Surrogate-model predictions

According to ML-predicted HSE06, interstitial Zr with charge +1 in C (Fd-3m) (diamond-cubic) has a migration barrier of 2.53 eV.